| Formula | Space group | Theory | Resistivity–mean free path product along the best axis [×10⁻¹⁶ Ω m²] |
|---|---|---|---|
| Zr2VFe2Pd2As4 | Pm | ML-r2SCAN | 52 |
| zirconium monocarbide | Pnma | ML-r2SCAN | 32 |
| Y6Mo9C8Se3N | C2/m | ML-r2SCAN | 21 |
| Zr11Fe2Sb8 | Pmm2 | ML-r2SCAN | 23 |
| V4P3 | C2/m | ML-r2SCAN | 23 |
| YBa3 | Cmcm | ML-r²SCAN+rVV10 | 38 |
| La3PdMg11 | P4/mmm | ML-r2SCAN | 19 |
| Zn17NiAg10Pt4 | P4/m | ML-r2SCAN | 10 |
| Ti6IrPd5 | Immm | ML-r2SCAN | 11 |
| Ca2Ag4SnSi3 | P-4m2 | ML-r2SCAN | 13 |
| Ca2Fe3Sb | P63/mmc | ML-r2SCAN | 28 |
| Y6PTe3Se2 | C2/m | ML-r²SCAN+rVV10 | 22 |
| Pd5Hg2In | I4/mmm | ML-r2SCAN | 13 |
| CrP2 | C2/m | ML-r2SCAN | 23 |
| Ag2AuSn2 | P-1 | ML-r2SCAN | 11 |
| CaMg4In6Rh3 | P2/m | ML-r2SCAN | 13 |
| O2Mn12GaGe11 | P-6m2 | ML-r2SCAN | 19 |
| CsHgSnF6 | I4/mcm | ML-r2SCAN | 39 |
| La3CrO2 | Immm | ML-r2SCAN | 18 |
| YMo4N6 | Cmcm | ML-r2SCAN | 19 |
| Sc3MgN | Cmcm | ML-r2SCAN | 13 |
| Mg3Sb | Pmm2 | ML-r²SCAN+rVV10 | 14 |
| Ba2NiAg | P2_1/m | ML-r2SCAN | 19 |
| Rh4AuC3 | Pm | ML-r2SCAN | 11 |
| triiron aluminide | Pmmn | ML-r2SCAN | 10 |
| PbMg3Pd2O4F4 | P4mm | ML-r2SCAN | 36 |
| VCo2Pt6 | Fmmm | ML-r2SCAN | 9 |
| Ba5Bi3 | Amm2 | ML-r2SCAN | 269 |
| Y6Zr6Te3P4Se2O3 | Cmcm | ML-r²SCAN+rVV10 | 23 |
| Zr3Ga2SiNi4Pd8 | R3m | ML-r2SCAN | 19 |
| Cu2Ag6P3Pd | Pm | ML-r²SCAN+rVV10 | 16 |
| RuIr2N4 | I4/mmm | ML-r2SCAN | 9 |